# Learned estimates of DFT results

With ML-r2SCAN with hybrid band edges, we obtain for amorphous Zr0.8Zn0.2O1.8 on GaN (remark: a learned potential made the glass; this method failed a lab check) a conduction-edge offset (Zr₀.₈Zn₀.₂O₁.₈ minus GaN) of 1.36 eV.

Calculations on amorphous MgHfO3 on GaN with ML-r2SCAN with hybrid band edges (remark: a learned potential made the glass; this method failed a lab check) yield a conduction-edge offset (MgHfO₃ minus GaN) of 1.73 eV.

Calculations on amorphous Zn0.6Y0.4O1.2 on Si with ML-r2SCAN with hybrid band edges (remark: a learned potential made the glass; this method failed a lab check) yield a conduction-edge offset (Zn₀.₆Y₀.₄O₁.₂ minus Si) of 0.21 eV.

Calculations on a GaN channel with an amorphous GeHfO₄ dielectric with ML-r2SCAN with hybrid band edges (remark: a learned potential made the glass; this method failed a lab check) yield a conduction-edge offset (GeHfO₄ minus GaN) of 1.58 eV.

Calculations on a ML MoS₂ channel with an amorphous Mg₀.₆Y₀.₄O₁.₂ dielectric with ML-r2SCAN with hybrid band edges (remark: a learned potential made the glass; this method failed a lab check) yield a conduction-edge offset (Mg₀.₆Y₀.₄O₁.₂ minus MoS₂) of 3.25 eV.

With ML-r2SCAN with hybrid band edges, we obtain for amorphous Hf0.9Ti0.1O2 on GaP (remark: a learned potential made the glass; this method failed a lab check) a conduction-edge offset (Hf₀.₉Ti₀.₁O₂ minus GaP) of 1.14 eV.

With ML-r2SCAN with hybrid band edges, we obtain for a 4H-SiC channel with an amorphous Al₀.₅Sr₀.₅O₀.₇₆N₀.₃₃ dielectric (remark: a learned potential made the glass; this method failed a lab check) a conduction-edge offset (Al₀.₅Sr₀.₅O₀.₇₆N₀.₃₃ minus 4H-SiC) of 0.04 eV.

Calculations on a GaN channel with an amorphous Zr₂Ta₂O₉ dielectric with ML-r2SCAN with hybrid band edges (remark: a learned potential made the glass; this method failed a lab check) yield a conduction-edge offset (Zr₂Ta₂O₉ minus GaN) of 1.32 eV.

With ML-r2SCAN with hybrid band edges, we obtain for a ML MoSe₂ channel with an amorphous GeSnO₄ dielectric (remark: a learned potential made the glass; this method failed a lab check) a conduction-edge offset (GeSnO₄ minus MoSe₂) of -1.27 eV.

Calculations on a GaN channel with an amorphous Si₀.₈Hf₀.₂O₁.₇₁N₀.₁₉ dielectric with ML-r2SCAN with hybrid band edges (remark: a learned potential made the glass; this method failed a lab check) yield a conduction-edge offset (Si₀.₈Hf₀.₂O₁.₇₁N₀.₁₉ minus GaN) of 3.43 eV.

Calculations on amorphous Ta0.6Sc0.4O2.1 on monolayer MoTe2 with ML-r2SCAN with hybrid band edges (remark: a learned potential made the glass; this method failed a lab check) yield a conduction-edge offset (Ta₀.₆Sc₀.₄O₂.₁ minus MoTe₂) of 1.05 eV.

Calculations on amorphous Lu0.6Hf0.4O1.24N0.31 on monolayer MoTe2 with ML-r2SCAN with hybrid band edges (remark: a learned potential made the glass; this method failed a lab check) yield a conduction-edge offset (Lu₀.₆Hf₀.₄O₁.₂₄N₀.₃₁ minus MoTe₂) of 2.29 eV.

With ML-r2SCAN with hybrid band edges, we obtain for a ML WSe₂ channel with an amorphous Hf₂Nb₂O₉ dielectric (remark: a learned potential made the glass; this method failed a lab check) a conduction-edge offset (Hf₂Nb₂O₉ minus WSe₂) of 0.14 eV.

With ML-r2SCAN with hybrid band edges, we obtain for amorphous Ba0.7In0.3O1.15 on 4H-SiC (remark: a learned potential made the glass; this method failed a lab check) a conduction-edge offset (Ba₀.₇In₀.₃O₁.₁₅ minus 4H-SiC) of -0.79 eV.

With ML-r2SCAN with hybrid band edges, we obtain for amorphous Ta0.7Pr0.3O2.2 on Si3Ge (remark: a learned potential made the glass; this method failed a lab check; 4f levels left out) a conduction-edge offset (Ta₀.₇Pr₀.₃O₂.₂ minus Si₃Ge) of 1.29 eV.

With ML-r2SCAN with hybrid band edges, we obtain for a GaN channel with an amorphous Ga₀.₇Sc₀.₃O₀.₉₁N₀.₃₉ dielectric (remark: a learned potential made the glass; this method failed a lab check) a conduction-edge offset (Ga₀.₇Sc₀.₃O₀.₉₁N₀.₃₉ minus GaN) of 0.55 eV.

Calculations on an InP channel with an amorphous B₀.₈Sr₀.₂O₁.₀₂N₀.₂₅ dielectric with ML-r2SCAN with hybrid band edges (remark: a learned potential made the glass; this method failed a lab check) yield a conduction-edge offset (B₀.₈Sr₀.₂O₁.₀₂N₀.₂₅ minus InP) of 3.81 eV.

With ML-r2SCAN with hybrid band edges, we obtain for a GaN channel with an amorphous Hf₀.₈Si₀.₂O₁.₄₅N₀.₃₆ dielectric (remark: a learned potential made the glass; this method failed a lab check) a conduction-edge offset (Hf₀.₈Si₀.₂O₁.₄₅N₀.₃₆ minus GaN) of 1.74 eV.

With ML-r2SCAN with hybrid band edges, we obtain for amorphous SiTiO4 on GaN (remark: a learned potential made the glass; this method failed a lab check) a conduction-edge offset (SiTiO₄ minus GaN) of 1.61 eV.

Calculations on an InAlAs₂ channel with an amorphous Sc₀.₈Ti₀.₂O₁.₆ dielectric with ML-r2SCAN with hybrid band edges (remark: a learned potential made the glass; this method failed a lab check) yield a conduction-edge offset (Sc₀.₈Ti₀.₂O₁.₆ minus InAlAs₂) of 1.38 eV.

With ML-r2SCAN with hybrid band edges, we obtain for a 4H-SiC channel with an amorphous Sc₀.₅Bi₀.₅O₁.₀₉N₀.₂₇ dielectric (remark: a learned potential made the glass; this method failed a lab check) a conduction-edge offset (Sc₀.₅Bi₀.₅O₁.₀₉N₀.₂₇ minus 4H-SiC) of -0.61 eV.

Calculations on amorphous Ta0.6Sc0.4O2.1 on Si with ML-r2SCAN with hybrid band edges (remark: a learned potential made the glass; this method failed a lab check) yield a conduction-edge offset (Ta₀.₆Sc₀.₄O₂.₁ minus Si) of 0.91 eV.

With ML-r2SCAN with hybrid band edges, we obtain for a GaN channel with an amorphous Sc₀.₈Hf₀.₂O₀.₉₇N₀.₄₂ dielectric (remark: a learned potential made the glass; this method failed a lab check) a conduction-edge offset (Sc₀.₈Hf₀.₂O₀.₉₇N₀.₄₂ minus GaN) of 1.08 eV.

With ML-r2SCAN with hybrid band edges, we obtain for a GaN channel with an amorphous Zn₀.₇Sc₀.₃O₁.₁₅ dielectric (remark: a learned potential made the glass; this method failed a lab check) a conduction-edge offset (Zn₀.₇Sc₀.₃O₁.₁₅ minus GaN) of 0.11 eV.